At the ML-r²SCAN+U level, orthorhombic lanthanum manganese oxide shows a plasma frequency of 2.27 eV.
According to ML-r2SCAN meta-GGA, AlZn2Ir5Ru10 (Pmmn) has a plasma frequency of 3.74 eV.
At the ML-r2SCAN meta-GGA level, the Pt-Pd-Zn compound Pt5PdZn4 (No. 123) shows a plasma frequency of 6.52 eV.
At the ML-r2SCAN meta-GGA level, NbCo3AgS9 (P21/c) shows a plasma frequency of 1.38 eV.
At the ML-r2SCAN meta-GGA level, scandium rhodium germanide (ScRh4Ge6) (No. 121) shows a plasma frequency of 2.95 eV.
According to ML-r2SCAN meta-GGA, the Zr-Pt-Pb compound Zr6Pt2Pb (No. 189) has a plasma frequency of 3.14 eV.
According to ML-r2SCAN meta-GGA, Cu3Se3S8 (No. 166) has a plasma frequency of 1.76 eV.
According to ML-r2SCAN meta-GGA, Y2Ag2Sn (P4/mbm) has a plasma frequency of 3.68 eV.